SrCaC2O6 [Pmc2_1, no. 26], F atom occupying an O lattice site by ML-r2SCAN with HSE06 band edges (remark: further charges may be stable) => transition level above valence band (0/-1) 3.81 eV
Ga2AlF9 [R-3c, no. 167], F monovacancy by ML-r2SCAN with HSE06 band edges (remark: further charges may be stable) => transition level above valence band (0/-1) 6.42 eV
NdOI [P4/nmm, no. 129], Cl atom occupying an O lattice site by ML-HSE (remark: further charges may be stable; 4f levels left out) => transition level above valence band (0/-1) 4.67 eV
BeCu2SiSe4 [I-42m, no. 121], B atom occupying a Si lattice site by ML-HSE (remark: further charges may be stable) => transition level above valence band (0/-1) 0.07 eV
PaKCs2S4 [P2/m, no. 10], Cs on the K site by ML-r2SCAN+rVV10 with HSE06 band edges (remark: further charges may be stable) => transition level above valence band (0/-1) 2.66 eV
GaSrSF [P4/nmm, no. 129], Ga monovacancy by ML-r2SCAN with HSE06 band edges (remark: further charges may be stable) => transition level above valence band (0/-1) 0.10 eV
Ga6ZnHoCa6CsSe18 [P-1, no. 2], Fe atom occupying a Zn lattice site by ML-DD-RSH-CAM (remark: further charges may be stable; 4f levels left out) => transition level above valence band (0/-1) 2.78 eV
ZrHg2O4 [Fddd, no. 70], Pd atom occupying a Zr lattice site by ML-HSE (remark: further charges may be stable) => transition level above valence band (0/-1) 1.29 eV
Ag2ZnGeS4 [Pc], Ag vacancy by ML-HSE (remark: further charges may be stable) => transition level above valence band (0/-1) 0.11 eV
B3As2P [Imm2], interstitial P by ML-HSE (remark: further charges may be stable) => transition level above valence band (0/-1) 1.00 eV
BaSiN2 [P2_1/c, no. 14], K atom occupying a Ba lattice site by ML-HSE (remark: further charges may be stable) => transition level above valence band (0/-1) 0.18 eV
HoPS4 [I4_1/acd, no. 142], Zr atom occupying a Ho lattice site by ML-HSE (remark: further charges may be stable; 4f levels left out) => transition level above valence band (0/-1) 2.86 eV